Q: What does ML-r²SCAN with HSE06 band edges give for the Y2In/AlGaN2(0001) metal-semiconductor junction (remark: this method failed a lab check)?
A: The hole barrier is 2.94 eV.

Task: estimate the ML-r²SCAN with HSE06 band edges result for the Nb3Ir/AlGaN2(000-1) metal-semiconductor junction (remark: this method failed a lab check).
Answer: hole barrier 2.55 eV

Task: estimate the ML-r²SCAN with HSE06 band edges result for Rh2Si on N-terminated diamond(111) (remark: this method failed a lab check).
Answer: hole barrier 3.97 eV

Q: What does ML-r²SCAN with HSE06 band edges give for Nb2AlC on Si(110), with segregated B (remark: this method failed a lab check)?
A: The hole barrier is 0.72 eV.